amorphous SiO$_2$/HfO$_2$ stack with an oxide layer whose cations are 75% zirconium and 25% ytterbium / ML-r2SCAN (remark: a learned potential made the glass; this method failed a lab check; the HfO2 is largely crystalline) / threshold shift -0.101 V